Estimated by a model fitted to DFT

PdF4(100) with a ZnF2(101) overlayer by ML-estimated r²SCAN+rVV10 → work of separation 1.2 J/m²
HfSiO4(101) with a NiF2(110) overlayer by ML-estimated r²SCAN+rVV10 → work of separation 0.9 J/m²
I4/m Ti5Se4(110) on Pmmn TaNi3(100) by ML-estimated r²SCAN+rVV10 → work of separation 2.3 J/m²
CdAs2(100) with a RuB2(100) overlayer by ML-estimated r²SCAN+rVV10 (remark: this method failed a lab check: work of separation) → work of separation 1.7 J/m²
NbIr3(100) with a δ-NbN(100) overlayer by ML-estimated r²SCAN+rVV10 → work of separation 3.9 J/m²
Pm-3m PdCu3(110) on Pm-3n Nb3Pt(110) by ML-estimated r²SCAN+rVV10 → work of separation 4.7 J/m²
bcc W(110) with a TaSi2(0001) overlayer by ML-estimated r²SCAN+rVV10 → work of separation 5.1 J/m²
Fm-3m Al(100) on Im-3m W(110) by ML-estimated r²SCAN+rVV10 → work of separation 4.4 J/m²
P63/mmc Ho(0001) on Pm-3m MgPd(110) by ML-estimated r²SCAN+rVV10 → work of separation 2.6 J/m²
Mg(0001)/HfSi(210) (FeB structure) interface by ML-estimated r²SCAN+rVV10 (remark: this method has passed no lab check, and failed one on pairs that react) → work of separation 2 J/m²
MnPd(001) with a Cr3C2(100) overlayer by ML-estimated r²SCAN+rVV10 → work of separation 4.5 J/m²
Au(110) with a PaN(100) overlayer by ML-estimated r²SCAN+rVV10 → work of separation 2.6 J/m²